gallium lanthanum niobium oxide glass (Ga0.7La0.2Nb0.1O1.6) by ML-r2SCAN+rVV10 (remark: a learned potential made the glass) => mean bond distance 2.07 Å
amorphous Ge13Ag3Hf71Se13 by ML-r2SCAN+rVV10 (remark: a learned potential made the glass) => mean bond distance 2.98 Å
amorphous Al42Si39Ca19 oxynitride with 35% N by ML-r2SCAN+rVV10 (remark: a learned potential made the glass) => mean bond distance 1.94 Å
Ge-W-Se-Sb glass (31 at.% W, 8 at.% Se and 3 at.% Sb, balance Ge) by ML-r2SCAN+rVV10 (remark: a learned potential made the glass) => mean bond distance 2.61 Å
glassy Mo-Y-Si (19 at.% Y and 13 at.% Si, balance Mo) by ML-r²SCAN (remark: a learned potential made the glass) => mean bond distance 2.98 Å
silicon zinc phosphorus oxide glass (Si0.44Zn0.35P0.21O1.755) by ML-r2SCAN+rVV10 (remark: a learned potential made the glass) => mean bond distance 1.73 Å
Te-Se-In glass (37 at.% Se and 12 at.% In, balance Te) by ML-r2SCAN+rVV10 (remark: a learned potential made the glass) => mean bond distance 2.72 Å
glassy Co-Fe-B (9 at.% Fe and 9 at.% B, balance Co) by ML-r²SCAN (remark: a learned potential made the glass) => mean bond distance 2.47 Å
Se-Ga-Ge glass (32 at.% Ga and 23 at.% Ge, balance Se) by ML-r2SCAN+rVV10 (remark: a learned potential made the glass) => mean bond distance 2.48 Å
Ta-Lu-La-O glass (cation ratio Ta:Lu:La = 80:11:9) by ML-r2SCAN+rVV10 (remark: a learned potential made the glass) => mean bond distance 2.06 Å
hafnium indium zirconium oxide glass (Hf0.37In0.32Zr0.31O1.84) by ML-r2SCAN+rVV10 (remark: a learned potential made the glass) => mean bond distance 2.13 Å
Te-Ge-Se glass (17 at.% Ge and 12 at.% Se, balance Te) by ML-r2SCAN+rVV10 (remark: a learned potential made the glass) => mean bond distance 2.67 Å
tungsten strontium zirconium oxide glass (W0.54Sr0.38Zr0.08O2.16) by ML-r2SCAN+rVV10 (remark: a learned potential made the glass) => mean bond distance 2.21 Å
glassy Co-B-Ni-Sc (25 at.% B, 10 at.% Ni and 5 at.% Sc, balance Co) by ML-r²SCAN (remark: a learned potential made the glass) => mean bond distance 2.41 Å
zinc germanium tungsten oxide glass (Zn0.72Ge0.15W0.13O1.41) by ML-r2SCAN+rVV10 (remark: a learned potential made the glass) => mean bond distance 1.94 Å
amorphous Ge15Se54Te31 by ML-r2SCAN+rVV10 (remark: a learned potential made the glass) => mean bond distance 2.50 Å